# Machine-learning estimates for known or invented materials

Pr4CoSn8(010) slab (Pmm2)
functional: ML-r²SCAN
work function: 3.76 eV

Ta4HfP5 (Immm), Hf–Ta antisite pair, charge: 0
functional: ML-r²SCAN
energy to exchange two nearby atoms: -0.06 eV

cadmium germanium phosphide (I-42d), Ge interstitial
functional: ML-r²SCAN with HSE06 band edges
remark: further charges may be stable
transition level above valence band (+1/0): 0.99 eV

amorphous Ag16Te71S13
functional: ML-r²SCAN+rVV10
remark: a learned potential made the glass
formation energy: 0.08 eV/atom

P6/mmm TiB2(10-12) on F-43m CdS(110)
functional: ML-r²SCAN+rVV10 with HSE06 band edges
remark: this method failed a lab check
electron barrier: 0.05 eV

I in the Cu matrix (T = 450 K)
functional: ML-r²SCAN
free energy of segregation to grain boundaries: -1.31 eV

lanthanum nitride(10-12) slab (P63/mmc)
functional: ML-LDA
surface energy: 1.05 J/m²

Na2AgCeBr6 (C2)
functional: ML-r²SCAN+U
formation energy: -1.70 eV per atom